# Approximate values from a learned model for materials that may not exist

According to ML-r2SCAN+rVV10, Mg3Mn(BF4)8 in P2/m, #10 has an electron effective mass m* of 7.1 m0.